Values estimated by a neural network:

Task: estimate the ML-r2SCAN result for CrSmS₃ in Pnma (remark: 4f moments left out).
Answer: fractional change in magnetic moment per fractional change in volume 0.42

Q: What does ML-r2SCAN+U give for FeSP₂O₈ in P2₁/m?
A: The fractional change in magnetic moment per fractional change in volume is -0.04.